# Surrogate-model predictions for materials that may not exist (not simulated directly)

When a neutral vacancy on the S sublattice in Tl₃Pu₃HfS₈ (R3̄m, no. 166) (S-rich) is calculated with ML-r2SCAN+rVV10, the formation energy E_f is 4.02 eV.

We ran ML-r2SCAN+U on a neutral vacancy on the O sublattice in BiPO₄ (Pmn2₁, no. 31) (O-rich) and found that its formation energy E_f is 4.29 eV.